Machine-learning estimates, not calculations

Task: estimate the ML-estimated HSE06 result for a pair made of hydrogen at an interstitial site and silicon substituting for oxygen in monoclinic hafnium(IV) oxide (remark: shallow levels aren't counted).
Answer: ε(+5/+3) − E$_{v}$ 2.2 eV

Q: What does surrogate HSE06 give for a pair made of vanadium at an interstitial site and fluorine at an interstitial site in 4H-carborundum (remark: shallow levels aren't counted)?
A: The ε(+2/+1) − E$_{v}$ is 1.02 eV.